Properties predicted by machine learning (not first-principles results)

We ran an ML model of the study of adsorption in HSE06+D4 (starting from r2SCAN's structures) on the Gd2Nb3Ge4(101) surface (space group #62) and found that its adsorption energy of OH by HSE06+D4 is -2.3 eV.

We ran ML-r²SCAN on the Sr3Mg18Zn4Si2(100) surface (space group #25) and found that its adsorption energy of F by r2SCAN is -2.7 eV.

When the CoGa(110) surface (space group #221) is calculated with ML-RPBE, the adsorption energy of N by RPBE is 0.4 eV.

When the Cu2BeGeS4(100) surface (space group #82) is calculated with ML-RPBE, the adsorption energy of OH by RPBE is -0.3 eV.

We ran ML-RPBE on the YNiZn(101) surface (space group #62) and found that its adsorption energy of S by RPBE is -2.6 eV.

We ran ML-r²SCAN on the IrSrSb(001) surface (space group #85) and found that its adsorption energy of S by r2SCAN is -2.0 eV.

We ran ML-RPBE on the RhCu7Al6(10-11) surface (space group #160) and found that its adsorption energy of H by RPBE is -0.1 eV.

We ran an ML model of the study of adsorption in HSE06 (starting from r2SCAN's structures) on the (010) surface of NaPd4Se2 (space group Cmmm) and found that its adsorption energy of H by HSE06 is 0.1 eV.

When the (10-10) surface of ZrFeP (space group P-62m) is calculated with ML-RPBE, the adsorption energy of CO by RPBE is -2.0 eV.

When the Cu2Ge(101) surface (space group #62) is calculated with an ML model of the study of adsorption in HSE06 (starting from r2SCAN's structures), the adsorption energy of H by HSE06 is 0.0 eV.

When the Zr2SiBiS2(001) surface (space group #11) is calculated with ML-RPBE, the adsorption energy of CO by RPBE is -0.3 eV.

We ran an ML model of the study of adsorption in HSE06 (starting from r2SCAN's structures) on the (210) surface of ZrSe2 (space group Pca21) and found that its adsorption energy of CH3 by HSE06 is 0.9 eV.